# Learned estimates of DFT results for materials that may not exist (not first-principles results)

| compound | functional | remark | result |
|---|---|---|---|
| BeTe (100)/K₂Pt (111) interface, coincidence cell 2 | ML-r²SCAN+rVV10 with HSE06 band edges | - | VBO (BeTe − K₂Pt) 0.36 eV |
| amorphous Fe48La36Si16 oxide | ML-r²SCAN+rVV10 | a learned potential made the glass | formation energy relative to the pure elements -2.98 eV atom⁻¹ |